Compound & Space group & Theory & G-modulus [GPa] \\
\hline
SnMnCe & No. 12 & ML-r2SCAN & 37 \\